formula	symmetry	functional	spectral reflectance R(λ) at 550 nm [%]
Ag<sub>5</sub>IrLa<sub>6</sub>	Cmmm, no. 65	ML-r²SCAN	51.1
Sr3P2Al2	Im-3m	ML-r²SCAN	30.9
W<sub>11</sub>V<sub>5</sub>	P4/mmm, no. 123	ML-r²SCAN	54.9
GaZnIrMn	F-43m, no. 216	ML-r²SCAN	43.5
Zn<sub>2</sub>PtCa<sub>2</sub>	C2/m, no. 12	ML-r²SCAN	57.5
Ga<sub>4</sub>La<sub>3</sub>Ge	Cm, no. 8	ML-r²SCAN	49.4
Ba<sub>2</sub>Ge<sub>2</sub>Al	C2/m, no. 12	ML-r²SCAN	40.9
Ga<sub>4</sub>Zn<sub>12</sub>Ba<sub>9</sub>Si<sub>13</sub>	C2/m, no. 12	ML-r²SCAN	48.9
Pt<sub>4</sub>CaSr<sub>2</sub>Sb<sub>3</sub>	Amm2, no. 38	ML-r²SCAN	44.3
Rh<sub>8</sub>Cr<sub>4</sub>Sc<sub>6</sub>Y<sub>3</sub>Li<sub>3</sub>	I4mm, no. 107	ML-r²SCAN	47.7
Au<sub>2</sub>Rh<sub>4</sub>Pt<sub>6</sub>Sc<sub>3</sub>La<sub>9</sub>	Immm, no. 71	ML-r²SCAN	48.0
Y3MgNi4	R-3m	ML-r²SCAN	47.4